Machine-learning estimates for materials that may not exist (not simulated directly).

## CaYAuZn [Amm2, no. 38]
ML-r2SCAN results
αs (opaque sample): 31.6 %

## Co16Al15B [Fm-3m, no. 225]
ML-r2SCAN results
αs (opaque sample): 47.2 %

## MgAgSn2Te4 [P2/m]
ML-r²SCAN+rVV10 results
αs (opaque sample): 54.8 %

## NiAu2Bi [Fm-3m]
ML-r2SCAN results
αs (opaque sample): 36.2 %

## Hf3NbPd2 [P-3m1, no. 164]
ML-r2SCAN results
αs (opaque sample): 37.2 %

## La2SrZn9 [R-3m]
ML-r2SCAN results
αs (opaque sample): 30.4 %

## La3Ga2Co4 [C2/m, no. 12]
ML-r2SCAN results
αs (opaque sample): 42.0 %

## CaCr4Se4 [I4/m, no. 87]
ML-r2SCAN results
αs (opaque sample): 66.8 %

## SrMg2In3 [P63/mmc, no. 194]
ML-r2SCAN results
αs (opaque sample): 23.8 %

## Co2AgSn2 [P4/mbm, no. 127]
ML-r2SCAN results
αs (opaque sample): 47.2 %

## CaBi2TeO8 [Cmmm]
ML-r2SCAN results
αs (opaque sample): 73.8 %

## CaYRh2 [P4/mmm]
ML-r2SCAN results
αs (opaque sample): 37.7 %

## Zr2Pd3AuSb4 [P-4m2, no. 115]
ML-r2SCAN results
αs (opaque sample): 42.8 %

## La3Si2Sb2 [Immm, no. 71]
ML-r²SCAN+rVV10 results
αs (opaque sample): 54.8 %

## Hf2Zr3AlNi9Ge3 [Pnma, no. 62]
ML-r2SCAN results
αs (opaque sample): 44.1 %

## La2Ni3AsP5 [C2, no. 5]
ML-r2SCAN results
αs (opaque sample): 50.2 %

## Ca6Co15Mo4C14 [Pm-3m]
ML-r2SCAN results
αs (opaque sample): 47.7 %

## La5AlSi2 [I4/mmm, no. 139]
ML-r2SCAN results
αs (opaque sample): 39.4 %

## La2Al6In6Si3Pt10 [C2/m, no. 12]
ML-r2SCAN results
αs (opaque sample): 41.5 %

## ZnIn5AgAu [P2/m, no. 10]
ML-r2SCAN results
αs (opaque sample): 18.9 %

## CaLa2TiP4 [P2/m]
ML-r2SCAN results
αs (opaque sample): 60.5 %

## Sc3RhGaAg2Sn2 [Amm2, no. 38]
ML-r2SCAN results
αs (opaque sample): 47.6 %

## Mn7Si4Ir2Pt3 [P1]
ML-r2SCAN results
αs (opaque sample): 47.4 %

## Hf6AlFeRh2 [C2, no. 5]
ML-r2SCAN results
αs (opaque sample): 41.3 %

## Mg6Ir2Al [Immm, no. 71]
ML-r2SCAN results
αs (opaque sample): 34.8 %

## Zr10AlSb6 [P3m1, no. 156]
ML-r2SCAN results
αs (opaque sample): 46.2 %

## Sc2BiS [P63/mmc, no. 194]
ML-r2SCAN results
αs (opaque sample): 51.3 %

## Y5Rh2Ir2 [Cmce, no. 64]
ML-r2SCAN results
αs (opaque sample): 42.1 %

## Ag4Co4Mg [Cm]
ML-r2SCAN results
αs (opaque sample): 30.5 %

## Pd8In2Ge [Immm, no. 71]
ML-r2SCAN results
αs (opaque sample): 35.5 %

## CaY2Ag2Al7 [R-3m]
ML-r2SCAN results
αs (opaque sample): 40.2 %

## LaScGa2 [P3m1, no. 156]
ML-r2SCAN results
αs (opaque sample): 43.5 %